Values estimated by a neural network (not calculations):

Al1 Fe2 Ge2 Ni6 Sc2 (311) in Fm-3m / ML-r2SCAN / surface energy: 1.78 J/m²
NdMg5Ni in Cmcm / ML-r2SCAN / shear modulus: 25.5 GPa
Au3 Cl8 Rb3 in C2/c / ML-G0W0 with spin-orbit coupling / estimated band gap: 1.48 eV
In2 O6 Rh1 Sc1 in R3 / ML-r2SCAN / mean electron effective mass: 0.54 electron masses
Au2 Ba1 O8 Sr4 in I4/mmm, H at an interstitial site / ML-r2SCAN with HSE06 band edges (remark: further charges may be stable) / transition level above valence band (+1/0): 2.07 eV
C5H12ZnIB2S in P-1 / ML-r2SCAN+rVV10 (remark: without LO-TO splitting) / highest zone-center phonon frequency: 3183 cm⁻¹
Y0.75Al0.25OxNy glass (N/(N+O) = 0.29) / ML-r2SCAN+rVV10 (remark: a learned potential made the glass) / formation energy: -3.03 eV/atom
Cs3K3As3H3IO14 in C2 / ML-r2SCAN / static dielectric constant: 7.5
Ga51H10Mo39 glass (density 2.249 g/cm³) / ML-r2SCAN+rVV10 (remark: a learned potential made the glass) / Young's modulus: 133 GPa
S2CoP in P21/m, (001) surface / ML-r2SCAN / work function: 5.31 eV
La2GaTe in R-3m / ML-r2SCAN, quasi-harmonic to first order / mean linear thermal expansion at 300 K by r2SCAN: 10.8 10⁻⁶/K
Si0.78125Ge0.21875/Si0.8125Ge0.1875, coherently strained to (001)-oriented Si / ML-HSE06+SOC (remark: this method failed a lab check) / hole barrier from the first layer into the second: 0.03 eV
amorphous Ge14As14Se32Te40 / ML-r2SCAN+D3 (remark: a learned potential made the glass) / formation energy: 0.00 eV/atom
Mg2 O6 Pd1 Zr1 (0001) in R3 / ML-r2SCAN / surface energy: 1.42 J/m²
amorphous SiO2/HfO2 with an oxide layer of 50% Ce and 50% In / ML-r2SCAN (remark: a learned potential made the glass; this method failed a lab check; the HfO2 is largely crystalline) / threshold shift: -0.341 V
Co3 Fe1 La2 Si4 in P-4m2 / ML-r2SCAN / plasma frequency: 2.67 eV
amorphous Ge18As18Se64 / ML-r2SCAN+rVV10 (remark: a learned potential made the glass) / Young's modulus: 14.3 GPa
LiUI6 in P-31m / ML-r2SCAN+rVV10 / formation energy: -1.03 eV per atom
O6 Pd3 Te1 (11-1) in P2, from the bulk band edges / ML-r2SCAN / ionization potential: 5.85 eV
K3La3NiS8 in C2/m / ML-GW (G0W0@r2SCAN) / estimated band gap: 1.38 eV
Nb2 O5 in Cc / ML-HSE06 / electronic permittivity: 4.91
Ir(001) on LaPO4(001) (monazite structure) / ML-r2SCAN+rVV10 with HSE06 band edges / electron barrier: 3.94 eV
Mo3 O8 Zn2 in P63mc / ML-HSE06 / electronic permittivity: 5.66
Ba1 Bi1 Li1 Mo1 O6 (100) in Pna21 / ML-r2SCAN / ionization potential: 6.50 eV
ML MoSSe (S side down) in contact with nickel(100) / ML-r2SCAN+rVV10 / unrelaxed work of separation: 1.79 J/m²
RbAuIn2S4 in P-3m1, (01-11) surface / ML-r2SCAN+rVV10 / ionization potential: 4.95 eV
S1 Ta1 (0001) in R-3m / ML-r2SCAN+rVV10 / surface energy: 0.17 J/m²
Nb3Os on Si(110) / ML-r2SCAN with HSE06 band edges (remark: this method failed a lab check) / electron barrier: 0.40 eV
Ge1 Ta3 in Pm-3n, Ta diffusion via vacancies, path: the easiest / ML-r2SCAN on a learned potential's paths / migration barrier: 0.96 eV
ruthenium aluminide (110) on top of β-NaFeO2-type magnesium silicon nitride (100) / ML-r2SCAN+rVV10 (remark: this method failed a lab check) / work of separation: 2.35 J/m²
CaMg2Fe3Sn3Rh4 in I4/mmm / ML-r2SCAN / shear modulus: 51 GPa
Br8 Cd3 Tl2 in C2/m / ML-r2SCAN+rVV10 / mean electron effective mass: 0.53 electron masses